Estimates, from a fitted model

# ML-estimated average volume per atom [Å³ per atom]; ML-estimated heat of formation [eV/atom]; ML-estimated elastic modulus E [GPa]
Na₃LiO₂, 12.56, -1.6, 90
YTeO₄, 13.02, -2.5, 160
TiHPb₂Se₂ClO₇, 15.27, -1.5, 58
AgSi₄O₃KH₈S₂, 15.27, -0.8, 26
ReCuF₆ (space group #2), 13.58, -2.0, 35
Cs₂Zn₂S₁₂W₃, 26.6, -0.8, 27
RuZr₂B₂, 13.23, -0.9, 330
Fe2Ni2C4N4O7, 12.41, -0.8, 80
AgCu₂Co₃LaF₁₇, 13.06, -2.4, 62
Ir₃Cr₂, 13.52, -0.19, 460
IrNiBa₂O₆, 13.30, -2.0, 120
EuMn6CuGe4, 15.78, -0.29, 150
BaZrPb3F12, 15.50, -3.2, 54
PbIn₂Se₄, 26.6, -0.59, 51
SrSb₂O₄, 18.28, -2.0, 46
Se₂Zr₂O₄, 16.14, -2.6, 100
Mo₁₀Sm₆O₃₉, 15.35, -2.6, 73
ZnSb₂Br₂O₃, 20.8, -1.3, 41
C10H8Cl3InO2, 13.04, -0.24, 14
Co₄MgAs₂ (space group #136), 13.34, -0.28, 150
Rb2FeH2P5N6O2, 14.61, -0.9, 73
H₇C₆SBrO₃F₂, 11.71, -0.54, 14
NaSb₆NCl₁₈, 27.9, -0.9, 19
FeAg2GeSe4, 24.2, -0.29, 44
Zr11Ir4Ce24, 28.9, -0.29, 45
LuIn₂.₂Ge₀.₈, 22.8, -0.45, 69
F₇Na₂ScZn, 12.95, -3.4, 67
CrRbS₂, 21.2, -1.2, 90
FeCsH₄Br₃O₂, 18.76, -1.2, 22
Ni₃MgF₈, 11.01, -2.6, 120
TbLiRb₂P₂O₈ (space group #164), 14.59, -2.9, 77
K5NdCo2F10, 16.29, -3.0, 52